Estimated by a model fitted to DFT

Ti2AlC(0001)/Sc5Si3(0001) stack by ML-estimated r²SCAN+rVV10 => work of separation 3.6 J/m²
CuTe(001)/Na(110) stack by ML-estimated r²SCAN+rVV10 => work of separation 0.9 J/m²
TaNi2(112)/Bi4Si3O12(100) stack by ML-estimated r²SCAN+rVV10 (remark: this method failed a lab check: work of separation) => work of separation 2.6 J/m²
Cd(0001)/ErMg(100) stack by ML-estimated r²SCAN+rVV10 => work of separation 1.9 J/m²
MoP(10-11)/CuScO2(10-10) stack by ML-estimated r²SCAN+rVV10 (remark: this method failed a lab check: work of separation) => work of separation 1.2 J/m²
NiAl(110)/Co3O4(110) stack by ML-estimated r²SCAN+rVV10 (remark: this method failed a lab check: work of separation) => work of separation 2.3 J/m²
Pr2O2S(0001)/CaF2(111) stack by ML-estimated r²SCAN+rVV10 => work of separation 1.3 J/m²
FeNi3(110)/Ca2Sn(100) stack by ML-estimated r²SCAN+rVV10 (remark: this method failed a lab check: work of separation) => work of separation 2 J/m²
WTe2(001)/HgCdO2(100) stack by ML-estimated r²SCAN+rVV10 (remark: this method failed a lab check: work of separation) => work of separation 0.4 J/m²
R-3m B13C2(01-12) on Pm-3m MgAu(110) by ML-estimated r²SCAN+rVV10 => work of separation 2.4 J/m²
Pnma Sr3GeO(100) on Fm-3m Tl2PtCl6(110) by ML-estimated r²SCAN+rVV10 => work of separation 2 J/m²
Pm-3m Ni3Ge(100) on Pnnm RuSb2(101) by ML-estimated r²SCAN+rVV10 (remark: this method failed a lab check: work of separation) => work of separation 3.4 J/m²
ZrS2(0001)/BaS(100) stack by ML-estimated r²SCAN+rVV10 => work of separation 0.4 J/m²
Li(110)/TiH2(112) stack by ML-estimated r²SCAN+rVV10 => work of separation 1.4 J/m²
Pm-3m TbHg(111) on Fm-3m Ag(111) by ML-estimated r²SCAN+rVV10 => work of separation 1.9 J/m²
LaSb(100)/PtS2(0001) stack by ML-estimated r²SCAN+rVV10 (remark: this method failed a lab check: work of separation) => work of separation 0.7 J/m²
Fddd RuGa2(111) on Cmce KO(110) by ML-estimated r²SCAN+rVV10 => work of separation 0.9 J/m²
ZnO(10-10)/BP(100) stack by ML-estimated r²SCAN+rVV10 => work of separation 2 J/m²
I4/mcm Pt3Ge(112) on Pnma CaSc2O4(001) by ML-estimated r²SCAN+rVV10 (remark: this method failed a lab check: work of separation) => work of separation 1.5 J/m²
HfW2(100)/Ir2Si(001) stack by ML-estimated r²SCAN+rVV10 => work of separation 5.5 J/m²
V3Si(110)/Nb4N5(001) stack by ML-estimated r²SCAN+rVV10 => work of separation 4 J/m²
P63/mmc BN(0001) on Fm-3m SnTe(100) by ML-estimated r²SCAN+rVV10 => work of separation 0.3 J/m²
Co2MnSn(100)/Ba2ZrO4(001) stack by ML-estimated r²SCAN+rVV10 (remark: this method failed a lab check: work of separation) => work of separation 1.5 J/m²
P63/mmc Cr2AlC(0001) on Im-3m Ta(110) by ML-estimated r²SCAN+rVV10 => work of separation 5.6 J/m²